Estimated by a model fitted to DFT

crystal, method, remark, W_sep [J m⁻²]
GaGeTe(0001) covered by BeSe(110), ML-predicted r²SCAN+rVV10, -, 0.23
Pmmn Cu3Ge(001) on I-42d AgAlS2(110), ML-predicted r²SCAN+rVV10, this method failed a lab check: work of separation, 1.19
AgCd2GaS4(100) covered by hexagonal CdS(11-20), ML-predicted r²SCAN+rVV10, -, 1.15
R-3c LaCuO3(01-12) on P6/mmm YB2(11-20), ML-predicted r²SCAN+rVV10, -, 5.82
ScCl3(0001) covered by Hf(0001), ML-predicted r²SCAN+rVV10, this method failed a lab check: work of separation, 0.6
Fm-3m Co2MnGe(110) on R-3 Pd20Te7(01-12), ML-predicted r²SCAN+rVV10, -, 2.89
I4/mmm In(110) on P42/m PdS(100), ML-predicted r²SCAN+rVV10, this method failed a lab check: work of separation, 1.58
Sr3Ti2O7(001) covered by NbGa3(001), ML-predicted r²SCAN+rVV10, this method failed a lab check: work of separation, 1.72
Bi(0001) on V2C(110) (ζ-Fe2N structure), ML-predicted r²SCAN+rVV10, "this method has passed no lab check, and failed one on pairs that react", 2.04
c-BN(111)A covered by Ti5Al2C3(0001), ML-predicted r²SCAN+rVV10, this method failed a lab check: work of separation, 4.5
P63/mmc Ta2AlC(0001) on Pnma ZrPtGe(001), ML-predicted r²SCAN+rVV10, -, 4.45
tetragonal MoO2(001) covered by Pd3B(110), ML-predicted r²SCAN+rVV10, -, 1.92